Neural-network predictions for possibly hypothetical materials (not simulated directly):

- Zn2Ga8Sn (space group #65): ML-r2SCAN plasma energy 7.9 eV
- K3HfTi14N18 (space group #99): ML-r²SCAN+rVV10 plasma energy 2.9 eV
- Ti5Zn2Ge (space group #140): ML-r2SCAN plasma energy 2.1 eV
- La2Pd5Zn2In (space group #127): ML-r2SCAN plasma energy 3.6 eV
- AgPt4Se8 (space group #216): ML-r2SCAN plasma energy 2.0 eV
- InPdTe3 (space group #2): ML-r²SCAN+rVV10 plasma energy 2.3 eV
- Cu2TiTe3 (space group #12): ML-r2SCAN plasma energy 0.5 eV
- YMnCoSi2 (space group #119): ML-r2SCAN plasma energy 3.2 eV
- Y6Ir5Ag (space group #71): ML-r2SCAN plasma energy 4.1 eV
- La13Pd2 (space group #2): ML-r2SCAN plasma energy 1.8 eV
- NbRh12 (space group Im-3): ML-r2SCAN plasma energy 5.3 eV
- BaIrAl4 (space group #51): ML-r²SCAN, from the Fermi surface average unscreened plasma frequency 3.5 eV
- Sr2RhIr3 (space group #189): ML-r2SCAN plasma energy 3.9 eV
- Mg4Ga4Cu12Pt5Au15 (space group #123): ML-r2SCAN plasma energy 5.7 eV
- Y3Tm2Mg2B8Rh2 (space group #59): ML-r2SCAN plasma energy 2.3 eV
- In6Cu5RhAu10 (space group #74): ML-r2SCAN plasma energy 5.2 eV